| compound | symmetry | system | theory | surface energy γ [J/m2] |
|---|---|---|---|---|
| orthorhombic CaEuSc₄O₈ | No. 31 | (110) facet | ML-r²SCAN | 1.3 |